Estimated by a model fitted to DFT

At the surrogate HSE06 hybrid DFT level, the (V_{Si}–F_{i}) defect complex in α-quartz SiO2 (remark: shallow levels aren't counted) shows an E(1-/3-) - E_VBM of 5.03 eV.
At the ML-HSE06 hybrid DFT level, Hf on Ga's site next to interstitial Co in zinc-blende GaAs (F-43m) shows a binding energy of the complex (positive if bound) for neutral defects of 0 eV.
According to estimated HSE06 hybrid DFT, the (Li_{C}–P_{Si}) defect complex in 4H-SiC (remark: shallow levels aren't counted) has an E_CBM - E(2+/1+) of 2.73 eV.
At the surrogate HSE06 hybrid DFT level, the (Ca_{Si}–C_{i}) defect complex in β-Si3N4 (remark: shallow levels aren't counted) shows an E(0/1-) - E_VBM of 2.32 eV.
According to ML-predicted r2SCAN meta-GGA, interstitial Pd diffusion in Te1 Zn1 (F-43m, No. 216) (zinc-blende, net charge 0) has a migration barrier of 0.39 eV.
At the estimated r2SCAN meta-GGA level, interstitial Ar diffusion in O3 Y2 (Ia-3, No. 206) (bixbyite, net charge 0) shows a migration barrier of 1.26 eV.
According to ML-predicted HSE06 hybrid DFT, the (P_{Ca}–V_{F}) defect complex in cubic CaF2 has a binding energy of the complex (positive if bound) for P_{Ca}[2-] + V_{F}[0] -> (P_{Ca}–V_{F})[2-] of 2.34 eV.
At the ML-HSE06 hybrid DFT level, Sn on Al's site next to interstitial H in wurtzite AlN (P63mc) (remark: shallow levels aren't counted) shows an E(0/2-) - E_VBM of 5.11 eV.